Machine-learning estimates, not calculations

Q: What does ML-HSE06 give for substitutional P on the Zn site immediately neighbouring the La-on-Zn substitution in InGaZnO4 [P2/m] (an ordered alloy)?
A: The binding energy (positive if they attract) (between neutral defects) is 0.02 eV.

Q: What does estimated HSE06 give for the In_Al-V_Al pair in wurtzite AlN [P63mc] (remark: shallow levels aren't counted)?
A: The -1/-2 level relative to the VBM is 2.43 eV.

Task: estimate the surrogate HSE06 result for an empty Hf lattice site in the first coordination shell of Al on the Hf sublattice in monoclinic HfO2 (remark: shallow levels aren't counted).
Answer: energy of the -3/-5 transition above the valence band top 2.46 eV

Task: estimate the ML-estimated r2SCAN result for the +1 state of interstitial I atoms in rock-salt MgO.
Answer: diffusion barrier 1.76 eV

Q: What does surrogate HSE06 hybrid DFT give for an interstitial vanadium atom paired with zirconium incorporated on the tungsten sublattice in tungstenite (tungsten(IV) sulfide) [P63/mmc] (remark: shallow levels aren't counted)?
A: The acceptor ionization energy (0/-1) is 1.43 eV.

Task: estimate the ML-HSE06 result for Cu on Sn's site next to Sr on Sn's site in rutile SnO2 [P42/mnm] (remark: shallow levels aren't counted).
Answer: transition level above valence band (-1/-2) 1.54 eV

Task: estimate the estimated HSE06 result for C on O's site next to Re on Hf's site in HfZrO4 [Pc] (an ordered alloy).
Answer: binding energy when E_F lies at the host's own trapped hole's level -3.13 eV

Task: estimate the surrogate HSE06 result for interstitial Ga next to interstitial Ga in β-Ga2O3 [C2/m].
Answer: energy lowering upon pairing, Ga_i(+1) + Ga_i(+1) + 2 e⁻ → Ga_i–Ga_i(0) 0.69 eV

Task: estimate the surrogate HSE06 result for the C-on-As substitution next to interstitial F in ZB GaAs.
Answer: binding energy, neutral complex from neutral partners 1.14 eV

Task: estimate the surrogate HSE06 result for the Zr vacancy beside an Al_Zr substitution in monoclinic ZrO2.
Answer: binding energy (positive if they attract) (between neutral defects) 1.09 eV

Task: estimate the surrogate HSE06 result for the V_C-Cu_i pair in diamond (C).
Answer: reaction energy gain for v_C(-1) + Cu_i(-1) → v_C–Cu_i(-2) 6.72 eV

Q: What does ML-estimated HSE06 give for the Ga_Si-Zn_Si complex in alpha-quartz SiO2?
A: The neutral-state association energy is 1.29 eV.

Q: What does ML-predicted HSE06 give for the nearest-neighbour pair of a single Ge atom replacing Si and an interstitial Be atom in 4H-SiC [P63mc]?
A: The binding energy (positive if they attract) (Ge_Si(0) + Be_i(+2) → Ge_Si–Be_i(+2)) is 0.14 eV.

Q: What does ML-estimated HSE06 give for a complex of a Ni atom occupying a Ga site and interstitial K in wurtzite GaN [P63mc] (remark: shallow levels aren't counted)?
A: The thermodynamic charge transition level (+1/0) from the valence band is 0.47 eV.

Task: estimate the ML-estimated HSE06 result for the Pd_Si-Se_Si complex in Si-I.
Answer: binding energy of the pair in charge state +1 1.34 eV

Task: estimate the ML-predicted r2SCAN result for the Si interstitial in charge state -2 in θ-Al2O3.
Answer: long-range migration barrier 1.07 eV